Surrogate-model predictions

Calculations on a Hf atom occupying a Cd site next to Y on the Cd site in zinc-blende CdTe with surrogate HSE06 (remark: shallow levels aren't counted) yield a +3/+1 level relative to the VBM of 1.2 eV.
Calculations on diffusing Sn interstitials [0] in β-Ga2O3 with ML-predicted HSE06 yield a migration barrier of 0.57 eV.